{"formula": "AgMg2InS4", "sg": "I-42m", "case": "(101) surface", "xc": "ML-RPBE", "adsorption energy of O by RPBE [eV]": 1.44}
{"formula": "Ba3In", "sg": "Pm-3m, cubic", "case": "(110) facet", "xc": "ML-RPBE", "adsorption energy of H by RPBE [eV]": -0.46}
{"formula": "Ru3Ti7", "sg": "Im-3m, cubic", "case": "(111) facet", "xc": "ML-RPBE", "adsorption energy of C by RPBE [eV]": 0.72}
{"formula": "In2CTe", "sg": "I-42d, tetragonal", "case": "(101) facet", "xc": "an ML model of the study of adsorption in HSE06 (starting from r²SCAN's structures)", "adsorption energy of H by HSE06 [eV]": -0.94}
{"formula": "ScFeNi5P8", "sg": "P1, triclinic", "case": "(32-3) facet", "xc": "ML-RPBE", "adsorption energy of CH3 by RPBE [eV]": 0.42}
{"formula": "Y7Hf4B14", "sg": "P6/mmm, hexagonal", "case": "(10-12) facet", "xc": "ML-DFT-r2SCAN", "adsorption energy of OH by r2SCAN [eV]": -2.82}
{"formula": "Sr4ZnSi3", "sg": "Pmm2, orthorhombic", "case": "(001) facet", "xc": "ML-RPBE", "adsorption energy of O by RPBE [eV]": -1.39}
{"formula": "YReMo4N3O3", "sg": "C2", "case": "(10-1) surface", "xc": "ML-DFT-r2SCAN", "adsorption energy of N by r2SCAN [eV]": -0.73}
{"formula": "Sc2CoAl", "sg": "P21/m, monoclinic", "case": "(001) facet", "xc": "ML-RPBE", "adsorption energy of OH by RPBE [eV]": -1.87}
{"formula": "SrZn4O5", "sg": "C2, monoclinic", "case": "(001) facet", "xc": "an ML model of the study of adsorption in HSE06 (starting from r²SCAN's structures)", "adsorption energy of F by HSE06 [eV]": 0.81}
{"formula": "Co3Ru2Ga4Pd", "sg": "R-3m, rhombohedral", "case": "(10-110) facet", "xc": "ML-RPBE", "adsorption energy of OH by RPBE [eV]": 0.09}
{"formula": "LaNiAsO", "sg": "P4/nmm, tetragonal", "case": "(113) facet", "xc": "ML-DFT-r2SCAN", "adsorption energy of H by r2SCAN [eV]": -0.09}
{"formula": "Ti6Ru8Sb3", "sg": "P3m1, trigonal", "case": "(0001) facet", "xc": "an ML model of the study of adsorption in HSE06+D4 (starting from r²SCAN's structures)", "adsorption energy of S by HSE06+D4 [eV]": -2.63}
{"formula": "Y2CoP", "sg": "Amm2, orthorhombic", "case": "(001) facet", "xc": "an ML model of the study of adsorption in HSE06+D4 (starting from r²SCAN's structures)", "adsorption energy of HCOO by HSE06+D4 [eV]": -3.88}
{"formula": "HfTa2Fe2CuInSb2", "sg": "Imm2", "case": "(100) surface", "xc": "an ML model of the study of adsorption in HSE06+D4 (starting from r²SCAN's structures)", "adsorption energy of N by HSE06+D4 [eV]": -1.96}
{"formula": "Eu2MnO4", "sg": "I4/mmm, tetragonal", "case": "(001) facet", "xc": "an ML model of the study of adsorption in HSE06 (starting from r²SCAN's structures)", "adsorption energy of O by HSE06 [eV]": 2.59}
{"formula": "W3RePd8", "sg": "Cmmm, orthorhombic", "case": "(021) facet", "xc": "an ML model of the study of adsorption in HSE06 (starting from r²SCAN's structures)", "adsorption energy of CO by HSE06 [eV]": -2.03}
{"formula": "Ti3Ag3AuO", "sg": "R3", "case": "(13-41) surface", "xc": "ML-DFT-r2SCAN", "adsorption energy of F by r2SCAN [eV]": -2.53}
{"formula": "Ti3Al4V9Pb4", "sg": "P-6m2", "case": "(0001) surface", "xc": "ML-DFT-r2SCAN", "adsorption energy of H by r2SCAN [eV]": -1.18}
{"formula": "TiFe2Si2", "sg": "I4/mmm, tetragonal", "case": "(001) facet", "xc": "ML-BEEF-vdW, on RPBE's structures", "adsorption energy of H by BEEF-vdW [eV]": -0.07}
{"formula": "Ce2Mn2C3", "sg": "C2/m, monoclinic", "case": "(31-1) facet", "xc": "ML-DFT-r2SCAN", "adsorption energy of OH by r2SCAN [eV]": -1.96}
{"formula": "Gd2ZnBi4", "sg": "P-4m2", "case": "(112) surface", "xc": "an ML model of the study of adsorption in HSE06 (starting from r²SCAN's structures)", "adsorption energy of OH by HSE06 [eV]": -1.15}
{"formula": "CaPd3Co2Mo2O12", "sg": "C2/m, monoclinic", "case": "(110) facet", "xc": "ML-DFT-r2SCAN", "adsorption energy of H2O by r2SCAN [eV]": -1.11}
{"formula": "ordered YP0.25Sb0.75", "sg": "Cmmm, orthorhombic", "case": "(151) facet", "xc": "ML-RPBE", "adsorption energy of O by RPBE [eV]": -0.44}
{"formula": "La3GaO6", "sg": "P212121, orthorhombic", "case": "(100) facet", "xc": "ML-RPBE", "adsorption energy of O by RPBE [eV]": 1.58}
{"formula": "Y2ScPd", "sg": "P4/mmm, tetragonal", "case": "(211) facet", "xc": "ML-RPBE", "adsorption energy of S by RPBE [eV]": -3.71}
{"formula": "DyPd2Pb", "sg": "Fm-3m", "case": "(211) surface", "xc": "ML-RPBE", "adsorption energy of Cl by RPBE [eV]": -2.06}
{"formula": "Y6IrTe2", "sg": "P-62m, hexagonal", "case": "(10-10) facet", "xc": "ML-RPBE", "adsorption energy of OH by RPBE [eV]": -2.51}
{"formula": "Zn6IrSn", "sg": "Pm-3, cubic", "case": "(100) facet", "xc": "ML-DFT-r2SCAN", "adsorption energy of H by r2SCAN [eV]": -0.33}
{"formula": "Ca3Zr2CuNiRh3", "sg": "R-3m", "case": "(0001) surface", "xc": "an ML model of the study of adsorption in HSE06+D4 (starting from r²SCAN+rVV10's structures)", "adsorption energy of O by HSE06+D4 [eV]": -1.25}
{"formula": "Cu2IrPd", "sg": "Imma, orthorhombic", "case": "(121) facet", "xc": "ML-RPBE", "adsorption energy of O by RPBE [eV]": 0.67}
{"formula": "Gd4PdCd", "sg": "F-43m, cubic", "case": "(110) facet", "xc": "ML-DFT-r2SCAN", "adsorption energy of H2O by r2SCAN [eV]": -0.99}